Surrogate-model predictions

A nearest-neighbor pair of an extra, interstitial H atom and interstitial Cu in m-HfO2 was studied in ML-estimated HSE06, where its charge-conserving binding energy for Cu_i(-1) + H_i(-1) → Cu_i–H_i(-2) equals 0.15 eV.